These calculated values have been blurred a little, so none is exact.

The binding energy of the complex (Zn_Al[−1] + v_O[+2] ⇌ (Zn_Al-v_O)[+1], energy cost of separating the pair) for an oxygen vacancy defect paired with a zinc substitutional on aluminum in sapphire (Al2O3), according to approximate PBE0, is about 1.71 eV.
The entry for the Al0.5Ga0.5As/GaAs(001) heterojunction with an interfacial O_As defect (1.56×10¹⁴ per cm²) records the approximate HSE06 hybrid DFT impurity segregation energy (interface minus bulk Al0.5Ga0.5As) as -0.02 eV.
For the Cu Σ11(113) grain boundary with S at interstitial site 2 and O substituted at the tight site (2-fold supercell), the approximate r2SCAN (Ansatz, on a learned potential's structure, coarse mesh) segregation energy per point defect is about -0.62 eV.
As for a phosphorus substitutional on silicon paired with a boron substitutional on silicon in β-Si3N4, the binding energy of the complex (Fermi level at the valence band maximum, energy cost of separating the pair) with approximate HSE06 hybrid DFT comes out at 0.3 eV.
In this work, the ideal work of separation for Ta2C(0001) deposited on Ta(111) at the approximate r2SCAN+rVV10 level is about 4.8 J/m².
Checked the approximate r2SCAN with HSE06 band edges φ_Bp for a largely disordered AlZr electrode on a-Al2O3, interfacial oxygen 7 nm⁻² (remark: a learned potential made the glass; doubtful) and got about 4.84 eV.
According to approximate r2SCAN meta-GGA, the energy of the lowest-lying structure found with net charge -1 and pair distance 3.73 Å, referenced to the closest pair for a carbon substitutional on nitrogen paired with a boron substitutional on gallium in α-GaN equals about 0.4 eV.
For an oxygen vacancy defect paired with an oxygen vacancy defect in sapphire (Al2O3), we find the approximate r2SCAN meta-GGA binding energy of the complex (v_O[−1] + v_O[0] ⇌ (v_O-v_O)[−1], energy cost of separating the pair) to be about 0.84 eV.
For reference, the approximate PBE0 transition level ε(+1/0) measured from the VBM for a nitrogen substitutional on oxygen paired with a fluorine substitutional on oxygen in cubic Y2O3 (Ia-3) is about 2.67 eV.
